Estimated by a model fitted to DFT

Y2O3 [Ia-3], interstitial titanium diffusion, bixbyite, charge +1
functional: surrogate HSE06
energy barrier for diffusion (excluding formation): 1.88 eV

SiC, Fe interstitial with charge +1, 3C
functional: estimated r2SCAN
diffusion barrier: 2.51 eV

HfO2, Re interstitial, q = +3, polar orthorhombic
functional: ML-r2SCAN
migration barrier: 2.61 eV

MgO [Fm-3m], As_O bound to a nearest-neighbour O vacancy in charge state -1, rock-salt
functional: ML-estimated HSE06
long-range migration barrier: 4.75 eV

α-quartz SiO2, interstitial N atom, q = +3
functional: ML-r2SCAN
long-range migration barrier: 1.29 eV

ZnTe [F-43m], interstitial C diffusion, zinc-blende, charge -2
functional: surrogate r2SCAN
migration barrier: 0.84 eV

Al2O3, P_O–V_O pair, q = +1, θ-phase
functional: ML-predicted r2SCAN
migration energy: 2.7 eV

CaF2, interstitial Ta in charge state +3, fluorite-type
functional: estimated HSE06
migration enthalpy: 2.43 eV

SnO2, substitutional Ge on the Sn sublattice diffusing with a Sn vacancy in the -4 charge state, rutile
functional: ML-r2SCAN
migration barrier: 2.41 eV

ZrO2 [P42/nmc], Mn in interstitial configuration in charge state +1, tetragonal
functional: ML-HSE06
hopping barrier for long-range diffusion: 1.98 eV